Estimates, from a fitted model

# ML-estimated CTE [ppm/°C]; ML-estimated bulk modulus [GPa]
TiS2O8: 12.3 46.6
Cr3H9N5O6: 19.6 26.0
ErO3.2S0.8V: 7.0 118
TaCa5N5 [Cm, #8]: 11.2 98
Al0.9619In0.0401Fe0.003HO2 [Pnma, #62]: 8.8 140
TiC0.54N0.46: 8.6 271
Ni2CO4 [Pnma]: 12.5 138
Y0.4Zr0.6O1.91 [Fm-3m, #225]: 8.4 169
AlNaGe2O6: 7.8 115
Hf2Tm2O7: 8.5 174
Sm2NiO4: 11.6 147
Dy3RbO5: 10.6 109